Q: What does ML-r2SCAN+rVV10 with HSE06 band edges give for MgS(100)/ZnO(0001)A?
A: The valence offset (film less substrate) is 0.82 eV.

Task: estimate the ML-HSE06 with spin–orbit coupling result for the AlAs₀.₈₇₅P₀.₁₂₅–In₀.₁₂₅Ga₀.₈₇₅As heterointerface, strained to GaAs (001) (remark: this method failed a lab check).
Answer: hole barrier from the first layer into the second -0.69 eV

Q: What does ML-r2SCAN+rVV10 with HSE06 band edges give for Zr(La) in LaBi₃Te₆ in P2₁/m (in the growth regime where the defect forms most readily) (remark: further charges may be stable)?
A: The formation energy with Fermi level in mid gap is 0.92 eV.

Q: What does ML-DFT-r2SCAN give for CaSc2Ga3 in P4/mmm?
A: The bulk modulus is 65 GPa.

Q: What does ML-r2SCAN+rVV10 with HSE06 band edges give for SrF₂(110)/BaSrTi₂O₆(110) [perovskite (100)]?
A: The valence offset (film less substrate) is -2.82 eV.

Task: estimate the ML-DFT-r2SCAN result for Bi₃ScO₆ in P1 (at T = 300 K).
Answer: isotopically pure lattice thermal conductivity 1.45 W/(m K)

Q: What does ML-r2SCAN with HSE06 band edges give for Sc₅Si₃/c-BN(001) (remark: this method failed a lab check)?
A: The electron barrier is 3.20 eV.

Q: What does ML-r2SCAN+rVV10 with HSE06 band edges give for ZrCl₂(0001)/cubic GeTe(111)?
A: The valence offset (film less substrate) is -0.26 eV.